Neural-network predictions for materials that may not exist:

MgZn3O4 (P3m1), (11-20) surface, from the bulk band edges by ML-DFT-HSE06 -> IP 6.71 eV
ordered In0.875Al0.125Sb (F-43m), (100) surface, from the bulk band edges by ML-r2SCAN+rVV10 -> IP 4.52 eV
ordered AlZn1.5Cd1.5Se5 (C2/m), (001) surface, from the bulk band edges by ML-DFT-HSE06 -> IP 6.25 eV
Cu4HfS4 (I-42m), (102) surface, from the bulk band edges by ML-DFT-r2SCAN -> IP 5.23 eV
Ca3SbN (P63/mmc), (10-10) surface, from the bulk band edges by ML-DFT-HSE06 -> IP 3.69 eV
NdSc(AsO4)2 (P-3m1), (10-12) surface, from the bulk band edges by ML-DFT-r2SCAN (remark: 4f levels left out) -> IP 7.76 eV
Y2S3 (P-3m1), (10-12) surface, from the bulk band edges by ML-DFT-HSE06 -> IP 6.01 eV
K2Mn3S4 (P2/c), (11-1) surface, from the bulk band edges by ML-DFT-r2SCAN -> IP 4.39 eV
KPuO2(CO3) (P63/mmc), (0001) surface, from the bulk band edges by ML-DFT-HSE06 -> IP 5.57 eV
Mg4As2O (I4/mmm), (101) surface, from the bulk band edges by ML-r2SCAN+rVV10 -> IP 3.72 eV
Cs2Ga2TeO3 (P-1), (100) surface, from the bulk band edges by ML-r2SCAN+rVV10 -> IP 3.90 eV
Ag2FeNpO6 (C2/m), (31-1) surface, from the bulk band edges by ML-DFT-HSE06 -> IP 6.79 eV
SrCaZnP2 (Cmc21), (041) surface, from the bulk band edges by ML-r2SCAN+rVV10 -> IP 3.17 eV
Zn4NiO5 (R3m), (11-20) surface, from the bulk band edges by ML-r2SCAN+U -> IP 5.71 eV
CsGaS2 (R-3m), (0001) surface, from the bulk band edges by ML-DFT-HSE06 -> IP 3.80 eV
CuZr2O5 (C2), (100) surface, from the bulk band edges by ML-DFT-r2SCAN -> IP 6.22 eV
ScInIrO6 (P321), (10-10) surface, from the bulk band edges by ML-DFT-HSE06 -> IP 7.51 eV
RaGe2O5 (C2/c), (001) surface, from the bulk band edges by ML-DFT-HSE06 -> IP 5.83 eV
MgBeSe2 (Pmn21), (120) surface, from the bulk band edges by ML-r2SCAN+rVV10 -> IP 6.14 eV
CsCaBr3 (Pnma), (001) surface, from the bulk band edges by ML-DFT-HSE06 -> IP 7.66 eV
Sb2Te3 (Pnma), (100) surface, from the bulk band edges by ML-r2SCAN+rVV10 -> IP 4.83 eV
Mg(IO3)2 (P21), (001) surface, from the bulk band edges by ML-DFT-r2SCAN -> IP 7.43 eV
SrAl4O9 (P4/n), (100) surface, from the bulk band edges by ML-r2SCAN+U -> IP 6.53 eV
Be2Sb3 (P21/c), (001) surface, from the bulk band edges by ML-DFT-HSE06 -> IP 4.71 eV
SnS (Pnma), (100) surface, from the bulk band edges by ML-r2SCAN+rVV10 -> IP 4.64 eV
HfSe2 (Fd-3m), (100) surface, from the bulk band edges by ML-DFT-HSE06 -> IP 5.89 eV
CsInS2 (P63/mmc), (0001) surface, from the bulk band edges by ML-DFT-HSE06 -> IP 2.61 eV
CaMg2AsP (P3m1), (10-10) surface, from the bulk band edges by ML-DFT-HSE06 -> IP 3.89 eV
Y3Be3Al6InTe18 (P1), (101) surface, from the bulk band edges by ML-DFT-HSE06 -> IP 5.81 eV
TiO2 (Pna21), (100) surface, from the bulk band edges by ML-DFT-HSE06 -> IP 8.67 eV
ScDy(LaO3)2 (R-3), (2-1-16) surface, from the bulk band edges by ML-DFT-HSE06 (remark: 4f levels left out) -> IP 6.03 eV
RbNiF3 (Pm-3m), (110) surface, from the bulk band edges by ML-DFT-HSE06 -> IP 9.01 eV